# Neural-network predictions for real and hypothetical materials

InIr4O10 in P21/c was studied in ML-r²SCAN, where its rigidity modulus equals 97 GPa.
a HoTl(110)/iron(II) fluoride (101) stack was studied in ML-r²SCAN+rVV10 with HSE06 band edges (remark: this method failed a lab check; 4f levels left out), where its n-type Schottky barrier height equals 1.7 eV.